# Neural-network predictions for real and hypothetical materials (not calculations)

Task: estimate the ML-r2SCAN with HSE06's shift result for amorphous SnSiInOx (Sn:Si:In = 38:31:31) (remark: a learned potential made the glass; this method failed a lab check).
Answer: estimated Tauc gap 2.98 eV

Task: estimate the ML-r2SCAN+rVV10 result for a neutral vacant S site in triclinic S9Sb8Se3 (space group P-1) (S-rich).
Answer: defect formation energy 1.57 eV

Q: What does ML-r2SCAN give for triclinic C7H10CuN2O6 (space group P-1)?
A: The estimated energy gap is 1.72 eV.

Task: estimate the ML-G0W0 with spin-orbit coupling result for cubic IrMgScSn (space group F-43m).
Answer: estimated energy gap 0.87 eV

Task: estimate the ML-r2SCAN result for AuCr on amorphous ZrO2 (remark: a learned potential made the glass; this method failed a lab check).
Answer: gate electrode EWF 4.28 eV

Q: What does ML-r2SCAN give for the (211) face of tetragonal As2CoLa2 (space group I4/mmm)?
A: The surface formation energy is 0.87 J/m².

Task: estimate the ML-r2SCAN+rVV10 result for the (112) face of tetragonal CdLu3Ru2 (space group P4/mmm).
Answer: surface formation energy 1.80 J/m²

Task: estimate the ML-r2SCAN result for the (111) face of orthorhombic Mg4Pd8SbY3 (space group C2221).
Answer: surface formation energy 1.20 J/m²

Task: estimate the ML-r2SCAN+rVV10 result for H2C6NF5 (space group Cc).
Answer: bulk modulus B0 13.4 GPa

Task: estimate the ML-r2SCAN+rVV10 result for the (-111) face of triclinic Br6Cl12CsErTa6 (space group P1).
Answer: surface formation energy 0.24 J/m²

Q: What does ML-r2SCAN+U+rVV10 give for monoclinic Cl5CsGeMn (space group C2/c)?
A: The effective mass of holes is 1.25 m_0.

Task: estimate the ML-r2SCANh result for orthorhombic B2O6S (space group Ibam).
Answer: E_form -1.97 eV per atom